Predictions of a model fitted to DFT for possibly hypothetical materials (not calculations).

compound & functional & remark & electron barrier [eV] \\
\hline
Au2Ga on GaAs(001) & ML-r²SCAN with HSE06 band edges & this method failed a lab check & 0.83 \\
AuCu3/CdTe(001) & ML-r²SCAN with HSE06 band edges & this method failed a lab check & 0.38 \\
ZrMo2/3C-SiC(001) & ML-r²SCAN with HSE06 band edges & this method failed a lab check & 0.42 \\
Nb3Rh/Ge(111) & ML-r²SCAN with HSE06 band edges & this method failed a lab check & 0.53 \\
ScPt/Ga2AsP(110) & ML-r²SCAN with HSE06 band edges & this method failed a lab check & 0.91 \\
V3Si/c-BN(001) & ML-r²SCAN with HSE06 band edges & this method failed a lab check & 3.18 \\
NbGe2/Ge(111) & ML-r²SCAN with HSE06 band edges & this method failed a lab check & 0.61 \\
Nb4N5 on O-terminated diamond(110) & ML-r²SCAN with HSE06 band edges & this method failed a lab check & 3.44 \\
Mo3Ge/InGaAs2(110) & ML-r²SCAN with HSE06 band edges & this method failed a lab check & -0.10 \\
Ir2Si/InGaAs2(110) & ML-r²SCAN with HSE06 band edges & this method failed a lab check & -0.13 \\
AuGa on AlGaN2(0001) & ML-r²SCAN with HSE06 band edges & this method failed a lab check & 1.74 \\
AuIn2/AlGaN2(0001) & ML-r²SCAN with HSE06 band edges & this method failed a lab check & 1.41 \\
NbPd3 on Si(111) & ML-r²SCAN with HSE06 band edges & this method failed a lab check & 0.60 \\
Mg2Au/CdZnTe2(001) & ML-r²SCAN with HSE06 band edges & this method failed a lab check & 0.38 \\
TaPt3/InGaP2(001) & ML-r²SCAN with HSE06 band edges & this method failed a lab check & 0.82 \\
ZrAs/ZnO(000-1) & ML-r²SCAN with HSE06 band edges & this method failed a lab check & 0.06 \\
Mg on diamond(001) & ML-r²SCAN with HSE06 band edges & this method failed a lab check & 4.47 \\
HfRh/c-BN(001) & ML-r²SCAN with HSE06 band edges & this method failed a lab check & 3.21 \\
Hf2Au on ZnS(110) & ML-r²SCAN with HSE06 band edges & this method failed a lab check & 1.00 \\
TiP/AlGaN2(000-1) & ML-r²SCAN with HSE06 band edges & this method failed a lab check & 1.23 \\
ScB2/CdS(10-10) & ML-r²SCAN with HSE06 band edges & this method failed a lab check & 0.17 \\
InBi/GaSb(001) & ML-r²SCAN with HSE06 band edges & this method failed a lab check & 0.47 \\
Zr2Rh on O-terminated diamond(001) & ML-r²SCAN with HSE06 band edges & this method failed a lab check & 3.27 \\
ScNi5/ZnTe(001) & ML-r²SCAN with HSE06 band edges & this method failed a lab check & 1.09 \\